* Ta4Nb8W3C3 in P4/m: ML-r2SCAN meta-GGA shear modulus 102 GPa
* CsGdOF2 in P21: ML-r2SCAN meta-GGA shear modulus 23 GPa